Estimates, from a fitted model

Columns: ML-estimated direct band gap [electronvolts]; ML-estimated formation enthalpy per atom [eV/at.]; ML-estimated tensile modulus [GPa]
LiSc2CuSe4 1.6, -1.5, 74
Li8Na4N11I3 4.0, -0.53, 39.1
IrP3As3 1.2, -0.41, 195
sodium metazirconate 5.6, -2.9, 134
AgScSe2 1.8, -1.2, 63
Mg2Sn0.3Ge0.7 1.2, -0.35, 94
Ag2Sn2Sr3Se8 1.8, -1.1, 49.9
BiSeBr0.2I0.8 1.3, -0.39, 28.8